Machine-learning estimates, not calculations

cubic boron nitride (F-43m, No. 216), substitutional chlorine on the nitrogen site next to substitutional copper on the boron site; surrogate hybrid DFT (HSE06); pairing energy (energy cost of separating the pair) for Cl$_{N}$ (q = +2) + Cu$_{B}$ (q = -1) → (Cl$_{N}$–Cu$_{B}$) (q = +1): 2.54 eV
hexagonal lanthanum(III) oxide, substitutional bromine on the oxygen site next to substitutional gallium on the lanthanum site; surrogate hybrid DFT (HSE06); pairing energy (energy cost of separating the pair) for Br$_{O}$ (q = +1) + Ga$_{La}$ (q = 0) → (Br$_{O}$–Ga$_{La}$) (q = +1): 1.07 eV
4H-carborundum, substitutional oxygen on the carbon site next to substitutional selenium on the silicon site; ML-hybrid DFT (HSE06); pairing energy (energy cost of separating the pair) for O$_{C}$ (q = +1) + Se$_{Si}$ (q = 0) → (O$_{C}$–Se$_{Si}$) (q = +1): 2.37 eV
monoclinic hafnium dioxide (P2$_1$/c, No. 14), diffusion of interstitial nitrogen, monoclinic, q=-3; ML-predicted hybrid DFT (HSE06); migration barrier: 2.06 eV
zinc-blende indium(III) phosphide, substitutional arsenic on the indium site next to substitutional gallium on the indium site; ML-predicted hybrid DFT (HSE06) (remark: shallow levels aren't counted); (2+/1+) thermodynamic transition level above the valence band edge: 0.61 eV
beta-gallia, substitutional scandium on the gallium site next to the cobalt interstitial; ML-hybrid DFT (HSE06); pairing energy (energy cost of separating the pair) for Sc$_{Ga}$ (q = 0) + Co$_{i}$ (q = +1) → (Sc$_{Ga}$–Co$_{i}$) (q = +1): 0.07 eV
monoclinic zirconium oxide (P2$_1$/c, No. 14), substitutional phosphorus on the oxygen site next to the beryllium interstitial; surrogate hybrid DFT (HSE06) (remark: shallow levels aren't counted); (5+/1+) thermodynamic transition level above the valence band edge: 2.06 eV
cubic gallium(III) arsenide, arsenic on the gallium site next to substitutional titanium on the gallium site; ML-estimated hybrid DFT (HSE06); pairing energy (energy cost of separating the pair) for As$_{Ga}$ (q = 0) + Ti$_{Ga}$ (q = 0) → (As$_{Ga}$–Ti$_{Ga}$) (q = 0): 0.21 eV